Calculated results with some random noise added

C at the O position complexed with Hf at the Ga position (C_O–Hf_Ga) in monoclinic Ga₂O₃ was studied in approximate hybrid DFT (HSE06), where its association energy (C_O²⁻ + Hf_Ga⁺ -> (C_O-Hf_Ga)⁻, positive means attraction) equals 0.56 eV.
Within approximate hybrid DFT (HSE06), Zn on Sn's site next to Zn on Sn's site in rutile SnO2 (P42/mnm) (remark: Zn_Sn–Zn_Sn(-4) may not be converged) is found to have an association energy (Zn_Sn²⁻ + Zn_Sn²⁻ -> (Zn_Sn-Zn_Sn)⁴⁻, positive means attraction) of -1.15 eV.